tetragonal I2Li4O (110) (space group I4/mmm, #139) by ML-DFT-r2SCAN => ionization energy 5.78 eV
Ba8LaCrInSn3 (space group C2/m), Cr and Sn on each other's sites, charge: 0 by ML-DFT-r2SCAN => close anti-site pair energy 1.48 eV
Bi3Rh on top of SiO2 by ML-DFT-r2SCAN (remark: a learned potential made the glass) => work of separation W_sep without relaxation 0.04 J/m2
rhombohedral In6Sn7 (11-20) (space group R3m, #160) by ML-DFT-r2SCAN => work function φ 4.09 eV
rhombohedral BaS8V4 (space group R3m, #160) by ML-DFT-r2SCAN => plasma frequency 0.69 eV
non-crystalline Si0.66Al0.19La0.15O1.49N0.22 by ML-DFT-r2SCAN (remark: a learned potential made the glass) => predicted band gap including tail states 3.65 eV
tetragonal Rb2S3 (rubidium trisulfide) (space group I4_1md, #109) by ML-r2SCAN+rVV10 (remark: without LO-TO splitting) => highest optical phonon frequency at Γ 481 1/cm
NiRu2Ga3 (space group Cmmm) by ML-DFT-r2SCAN => enthalpy of formation -0.40 eV atom⁻¹
Cr (space group Im-3m), dilute Pt solute by ML-DFT-r2SCAN => ΔH_sol (elemental solute reference) -0.20 eV
orthorhombic AgFeOSe (space group Cmc2_1, #36) by ML-DFT-HSE06 => high-frequency relative permittivity 7.64
β-Al1.5Ga0.5O3–β-AlIn0.25Ga0.75O3 heterointerface (substrate: β-Ga2O3(010)) by an ML model of a dielectric-dependent hybrid with spin–orbit coupling (remark: this method failed a lab check) => valence band step from β-AlIn0.25Ga0.75O3 to β-Al1.5Ga0.5O3 -0.04 eV
orthorhombic Al20O48RuY11 (space group F222, #22) by ML-DFT-r2SCAN => m_e* 12.7 m_0
monoclinic BiLuO3 (201) (space group C2/m, #12) by ML-DFT-r2SCAN => specific surface energy 0.57 J/m2
a-SiO2/a-HfO2 interface with NbO_x interlayer by ML-DFT-r2SCAN (remark: a learned potential made the glass; this method failed a lab check; the HfO2 is largely crystalline) => V_t shift -0.238 V
ScAg on AlGaN2(000-1) by ML-DFT-r2SCAN => areal energy density of the interface -0.57 J/m2
1L-MoSSe (Se side down)/Au(100) by ML-r2SCAN+rVV10 => ideal work of separation (unrelaxed) 0.73 J/m2
tetragonal Au2BFe (space group P4/mmm, #123) by ML-DFT-r2SCAN => predicted E_gap 0.00 eV
1L-phosphorene/AuAl2(111) by ML-r2SCAN+rVV10 => ideal work of separation (unrelaxed) 1.03 J/m2
Rb3Ti3MoN7 (space group P-3m1) by ML-DFT-r2SCAN => enthalpy of formation -1.01 eV atom⁻¹
hexagonal AlPdSn (space group P6_3/mmc, #194) by ML-DFT-r2SCAN => plasma frequency 6.85 eV
Pr2OSe2 (space group P21/c), interstitial H by ML-DFT-HSE06 (remark: further charges may be stable; 4f levels left out) => ε(0/-) − E_v 1.56 eV
Pmn21 Cu2CdSiSe4(010) on Pnma YF3(101) by ML-r2SCAN+rVV10 (remark: this method failed a lab check) => work of separation 0.35 J/m2
monolayer MoSe2 on Ti3C2Cl2 by ML-r2SCAN+rVV10 with HSE06 band edges (remark: this method failed a lab check) => Schottky barrier height for electrons 0.82 eV
BaMo4O8(SbO4)2 (space group I-42m) by ML-r2SCAN+U (remark: without LO-TO splitting) => highest optical phonon frequency at Γ 977 1/cm
triclinic C12H15N3O4 (space group P1, #1) by ML-r2SCAN+rVV10 => shear modulus G 6.1 GPa
Rb2KCrF6 (space group Fm-3m) by ML-DFT-HSE06 => high-frequency relative permittivity 2.09
In0.3125Ga0.6875As0.1875Sb0.8125–In0.25Al0.75As0.125Sb0.875 heterointerface (substrate: GaSb(001)) by ML-HSE06 with spin–orbit coupling (remark: this method failed a lab check) => valence band step from In0.25Al0.75As0.125Sb0.875 to In0.3125Ga0.6875As0.1875Sb0.8125 0.29 eV
orthorhombic As3CaKNaTa (space group Pnma, #62) by ML-DFT-r2SCAN => enthalpy of formation -0.78 eV atom⁻¹
PbF2(111)/SrSb2O6(10-11) interface, fit 2 by ML-r2SCAN+rVV10 with HSE06 band edges => valence band step from SrSb2O6 to PbF2 0.64 eV
C2H4AgN5O5 (space group Cc), H migration by the vacancy mechanism, charge: 2, path: the easiest by ML-HSE06 on a learned potential's paths => migration energy barrier 0.67 eV
non-crystalline ZnO–Ga2O3–WO3 (76.5 mol% ZnO, 17.6 mol% Ga2O3, 5.9 mol% WO3) by ML-DFT-r2SCAN (remark: a learned potential made the glass) => zero-frequency dielectric constant 12.9
monoclinic AgScTe4V2 (space group P2/m, #10) by ML-HSE06 with spin-orbit coupling where it matters, averaged at 300 K, over all directions => avg. m_h* at the HSE06 level 0.58 m_0